Estimates from a network trained on simulations for materials that may not exist (not first-principles results).

Calculations on Al2O3 with a crystalline Ti3HfN4 overlayer with ML-r2SCAN (remark: a learned potential made the glass; this method failed a lab check) yield an effective metal work function of 3.27 eV.
With ML-r2SCAN, we obtain for SiO2 with a W3Au overlayer (remark: a learned potential made the glass; this method failed a lab check) an effective metal work function of 4.35 eV.
Calculations on ZrO2 with a ZrSi3 overlayer, with 7 interfacial O atoms per nm² with ML-r2SCAN (remark: a learned potential made the glass; this method failed a lab check) yield an effective metal work function of 3.84 eV.
Calculations on ZrO2 with a Ba3Tc overlayer with ML-r2SCAN (remark: a learned potential made the glass; this method failed a lab check) yield an effective metal work function of 3.53 eV.
Calculations on HfO2 with a crystalline HfSbN2 overlayer with ML-r2SCAN (remark: a learned potential made the glass; this method failed a lab check) yield an effective metal work function of 4.13 eV.
With ML-r2SCAN, we obtain for Al2O3 with a W3Si overlayer, with 2 interfacial O atoms per nm² (remark: a learned potential made the glass; this method failed a lab check) an effective metal work function of 4.40 eV.
With ML-r2SCAN, we obtain for HfO2 with a SrV overlayer, with 7 interfacial O atoms per nm² (remark: a learned potential made the glass; this method failed a lab check) an effective metal work function of 3.30 eV.
With ML-r2SCAN, we obtain for HfO2 with a Sn3Al overlayer, with 4.5 interfacial O atoms per nm² (remark: a learned potential made the glass; this method failed a lab check) an effective metal work function of 4.11 eV.
Calculations on Al2O3 with a Re3Ir overlayer with ML-r2SCAN (remark: a learned potential made the glass; this method failed a lab check) yield an effective metal work function of 4.50 eV.
Calculations on HfSiO4 with a crystalline Ta3HfN4 overlayer, with 7 interfacial O atoms per nm² with ML-r2SCAN (remark: a learned potential made the glass; this method failed a lab check) yield an effective metal work function of 5.14 eV.
Calculations on CaMo on amorphous ZrO2 with 4.5 O/nm² between them with ML-r2SCAN (remark: a learned potential made the glass; this method failed a lab check) yield an effective metal work function of 3.51 eV.
Calculations on HfO2 with a W3V overlayer, with 2 interfacial O atoms per nm² with ML-r2SCAN (remark: a learned potential made the glass; this method failed a lab check) yield an effective metal work function of 3.98 eV.